Approximate values from a learned model for materials that may not exist

[ML-r2SCAN] TaMo7 [Immm]: maximum plasma frequency = 7.33 eV
[ML-r2SCAN] Al2Y7 [R-3m]: real part of the dielectric constant at a wavelength of 633 nm = -2.1
[ML-r2SCAN+U] Rb4U2TaNbO12 [Fm-3m]: bulk modulus B = 168 GPa
[ML-r2SCAN shifted to the HSE06 gap] Cs4Np3Si4O17 [C2/m]: photon energy at which the direct absorption coefficient reaches 1 μm⁻¹ = 2.12 eV
[ML-HSE06] CuAlGeS4 [I-4], nickel-on-germanium substitution (remark: further charges may be stable): E_CBM - E(0/-) = 2.17 eV
[ML-r2SCAN+rVV10] Rb6NbTlAs4 [Pnma]: effective mass of electrons along the crystallographic c axis = 2.39 m₀
[ML-r2SCAN with spin–orbit coupling] NaLiCeBr6 [P-31c]: spin-splitting energy ΔE (CB) = 0.0 meV
[ML-r2SCAN with spin–orbit coupling] HgSO4·3H2O [Cc]: conduction-band spin-splitting coefficient α = 0.0668 eV Å
[ML-r2SCAN] La3P2Se [P-3m1]: ε2 at 633 nm = 2.4
[ML-r2SCAN] Ba8Pt2Ga [C2/m]: volume = 46.8 Å³/atom
[ML-r2SCAN with spin–orbit coupling] LiZrPdIn [F-43m]: valence-band spin splitting = 20.15 meV
[ML-r2SCAN] YAu2Bi2 [P4/nmm]: real part of the dielectric constant at a wavelength of 633 nm = -3.4
[ML-r2SCAN] Fe3Co2Be [P4/mmm]: crystal binding energy relative to isolated atoms = 4.70 eV/atom
[ML-r2SCAN] Ti2Ni9Al [P4/mmm]: reflectance at 650 nm = 67.7 %
[ML-r2SCAN] Fe11Ru [Immm]: interband part of Im ε(ω) at a photon energy of 0.75 eV = 38.7
[ML-r2SCAN] Sc2FeAlC [P4/mmm]: position of the lowest plasmon resonance = 15.4 eV
[ML-r2SCAN+U shifted to the HSE06 gap] SrFe2O2(SbO4)2 [C2/m]: predicted offset of the absorption onset above the band gap = 0.126 eV
[ML-r2SCAN with spin–orbit coupling] BaYAgS3 [Cmcm]: spin-splitting coefficient αVB = 0.0000 eV Å
[ML-r2SCAN] Sr3RuO6 [P21/c]: min(E_non-FM) − EFM = 0 meV per magnetic atom
[ML-r2SCAN] NdY56Mg15Pt7 [C2/m] (remark: 4f levels left out): predicted energy gap including spin-orbit interaction = 0.00 eV
[ML-r2SCAN] a-Co0.85Ga0.06B0.09 (remark: a learned potential made the glass): average bond length = 2.469 Å
[ML-r2SCAN] S5Al6 [Fd-3m]: localized surface plasmon resonance quality factor −ε1/ε2 at 633 nm = 0.45
[ML-r2SCAN] Y3Sc3Nb2RhW [P42/mmc]: interband part of Im ε(ω) at a photon energy of 5 eV = 7.19
[ML-r2SCAN] Ho2PdIn5 [Cmcm]: localized surface plasmon resonance quality factor −ε1/ε2 at 633 nm = 0.23
[ML-r2SCAN] Ta2Na2TeO5 [P42/mnm]: zero-point energy = 55.4 meV/atom
[ML-r2SCAN] Ni2CuSi2 [C2/c]: ρλ product along the best axis = 12.9 ×10⁻¹⁶ Ω m²
[ML-r2SCAN+rVV10 shifted to the HSE06 gap] BiP2O6F [P21/c]: maximum theoretical PV efficiency for a 0.5-micrometer-thick absorber (direct absorption only) = 0.0 %
[ML-r2SCAN+rVV10] AgCuFe2Se4 [I-4]: basal-plane hole effective mass = 1.02 m₀
[ML-r2SCAN] La2Ga3Sn3 [Pmmm]: reflectance at 650 nm = 73.0 %
[ML-r2SCAN+rVV10] FeBrF6 [P21]: bandgap pressure coefficient αP = -10 meV/GPa
[ML-r2SCAN+rVV10] Hf2Te [Pnma], neutral Hf vacancy, Hf-rich: E_f (unrelaxed) = 1.42 eV
[ML-r2SCAN] MnRhSi2 [P21]: Js = 0.055 T